monoclinic Ag4AlGaS4Te4Y2 (Cc) / ML-r2SCAN+rVV10 / Debye temperature θD from the average phonon frequency 285 K
monoclinic CrLiO8Se2 (C2/c) / ML-r2SCAN+U / Debye temperature θD from the average phonon frequency 795 K
CaAu2Si2 (I4/mmm) / ML-r2SCAN / Debye temperature θD from the average phonon frequency 326 K
Dy6FeS2 (P-62m) / ML-r2SCAN+rVV10 / Debye temperature θD from the average phonon frequency 244 K
orthorhombic Al2CSi2Y2 (Pmm2) / ML-r2SCAN / Debye temperature θD from the average phonon frequency 531 K
cubic Ba2O6PdZr (Fm-3m) / ML-r2SCAN / Debye temperature θD from the average phonon frequency 588 K
monoclinic AsGe3S2Y6 (C2/m) / ML-r2SCAN+rVV10 / Debye temperature θD from the average phonon frequency 308 K
orthorhombic Ba2Mg3O5 (Immm) / ML-r2SCAN / Debye temperature θD from the average phonon frequency 577 K